## CrVO4-type VFeO₄, neutral missing Fe atom, Fe-rich
ML-r2SCAN+U results
formation energy: 8.37 eV

## tetragonal PdCdBr₄ (I4/mcm, tetragonal), neutral missing Pd atom, Pd-rich
ML-r2SCAN meta-GGA results
formation energy: 2.08 eV

## La2WN3 (C2/m), neutral N vacancy, N-rich
ML-r2SCAN meta-GGA results
formation energy: 2.66 eV

## rhombohedral Pt₈MgY₃ (R3m, rhombohedral), neutral missing Mg atom, Mg-rich
ML-r2SCAN meta-GGA results
formation energy: 1.85 eV